Task: estimate the ML-DFT (r2SCAN) result for the (110) surface of Fr2Au4Cl5O2F5 (C2221).
Answer: surface formation energy 0.13 J m⁻²

Q: What does ML-DFT (r2SCAN) give for the (101) face of Ba-Zn-Al compound Ba2Zn7Al (P-4m2, #115)?
A: The surface formation energy is 0.79 J m⁻².

Task: estimate the ML-DFT (r2SCAN) result for the (110) face of palladium germanide (Pd4Ge5) (P2_1/m, #11).
Answer: surface formation energy 0.98 J m⁻²

Q: What does ML-r2SCAN+rVV10 give for the (10-1) surface of AlRuO4 (P21/c)?
A: The surface formation energy is 1.65 J m⁻².